Machine-learning estimates, not calculations

{"compound": "Fm-3m Rh(111) on Im-3m Ta(110)", "method": "estimated r²SCAN+rVV10", "ideal work of separation (W_sep) [J m-2]": 6.02}
{"compound": "hexagonal Ti(10-11) on top of tetragonal Ti3Ge(101)", "method": "estimated r²SCAN+rVV10", "ideal work of separation (W_sep) [J m-2]": 3.97}
{"compound": "antifluorite K2Te(110) on top of tetragonal AgInS2(110)", "method": "estimated r²SCAN+rVV10", "ideal work of separation (W_sep) [J m-2]": 0.65}
{"compound": "cubic ScPd3(110) on top of β-Mn-type Mo3Al2C(110)", "method": "estimated r²SCAN+rVV10", "ideal work of separation (W_sep) [J m-2]": 4.22}